Machine-learning estimates, not calculations

According to estimated DFT-HSE06, a complex of an interstitial chromium atom and aluminum at the hafnium position (Cr_{i}–Al_{Hf}) in polar orthorhombic HfO2 (space group Pca21) has a binding energy (energy cost of separating the pair) for (Al_{Hf}-Cr_{i})^{3-} from Al_{Hf}^{-} + Cr_{i}^{2-} of 0.16 eV. According to surrogate DFT-HSE06, a complex of an interstitial lithium atom and titanium at the molybdenum position (Li_{i}–Ti_{Mo}) in 2H-MoS2 has a binding energy (energy cost of separating the pair) for Fermi level at the conduction band minimum of 0.91 eV. At the ML-DFT-HSE06 level, a complex of sulfur at the oxygen position and arsenic at the oxygen position (S_{O}–As_{O}) in β-Ga2O3 shows a binding energy (energy cost of separating the pair) for (As_{O}-S_{O})^{3+} from As_{O}^{3+} + S_{O}^{0} of 0.71 eV. At the ML-DFT-HSE06 level, Cl on Ge's site next to interstitial Li in diamond-cubic Ge (space group Fd-3m) shows a binding energy (energy cost of separating the pair) for (Cl_{Ge}-Li_{i})^{2+} from Cl_{Ge}^{+} + Li_{i}^{+} of 0.36 eV. According to estimated DFT-HSE06, Sb on Y's site next to Zr on Y's site in cubic Y2O3 (space group Ia-3) has a binding energy (energy cost of separating the pair) for (Sb_{Y}-Zr_{Y})^{3-} from Sb_{Y}^{2-} + Zr_{Y}^{-} of 0.54 eV. According to ML-predicted DFT-HSE06, a complex of barium at the silicon position and arsenic at the oxygen position (Ba_{Si}–As_{O}) in alpha-quartz SiO2 (space group P3221) has a binding energy (energy cost of separating the pair) for (As_{O}-Ba_{Si})^{3+} from As_{O}^{2+} + Ba_{Si}^{+} of 6.68 eV. According to estimated DFT-HSE06, a vacancy of O next to interstitial Fe in alpha-quartz GeO2 (space group P3121) has a binding energy (energy cost of separating the pair) for (v_{O}-Fe_{i})^{4+} from v_{O}^{2+} + Fe_{i}^{2+} of -1.66 eV. At the ML-predicted DFT-HSE06 level, a complex of an interstitial copper atom and sodium at the tungsten position (Cu_{i}–Na_{W}) in 2H-WS2 (space group P63/mmc) shows a binding energy (energy cost of separating the pair) for Fermi level at the conduction band minimum of 1.51 eV. According to estimated DFT-HSE06, N on As's site next to Ta on Ga's site in zinc-blende GaAs (space group F-43m) has a binding energy (energy cost of separating the pair) for neutral defects of 0.5 eV. According to estimated DFT-HSE06, a complex of an interstitial manganese atom and tantalum at the aluminum position (Mn_{i}–Ta_{Al}) in AlN has a binding energy (energy cost of separating the pair) for Fermi level at the valence band maximum of -2.5 eV. At the ML-estimated DFT-HSE06 level, Zr on B's site next to interstitial H in BN (space group F-43m) shows a binding energy (energy cost of separating the pair) for Fermi level at the conduction band minimum of 1.01 eV. At the ML-DFT-HSE06 level, a complex of an interstitial sodium atom and an interstitial chlorine atom (Na_{i}–Cl_{i}) in GaN shows a binding energy (energy cost of separating the pair) for (Cl_{i}-Na_{i})^{2+} from Cl_{i}^{+} + Na_{i}^{+} of -0.09 eV. At the ML-DFT-HSE06 level, As on Si's site next to a vacancy of N in beta-Si3N4 (space group P63/m) shows a binding energy (energy cost of separating the pair) for (As_{Si}-v_{N})^{3-} from As_{Si}^{-} + v_{N}^{2-} of 2.04 eV. At the estimated DFT-HSE06 level, a complex of an interstitial manganese atom and a substitutional germanium impurity (Mn_{i}–Ge_{Si}) in Si shows a binding energy (energy cost of separating the pair) for neutral defects of 0.02 eV. According to ML-predicted DFT-HSE06, a complex of an interstitial cobalt atom and strontium at the zirconium position (Co_{i}–Sr_{Zr}) in monoclinic ZrO2 (space group P21/c) has a binding energy (energy cost of separating the pair) for Fermi level at the conduction band minimum of 0.11 eV. According to estimated DFT-HSE06, Ga on In's site next to a vacancy of In in zinc-blende InP (space group F-43m) has a binding energy (energy cost of separating the pair) for Fermi level at the valence band maximum of 0.1 eV.